ML-r2SCAN+rVV10 predicts that Ac2PtSe in R-3m has a ΔHf of -1.68 eV atom⁻¹.
ML-DFT (r2SCAN) predicts that the (231) surface of AgCu4 in I4/m has an electron work function of 4.46 eV.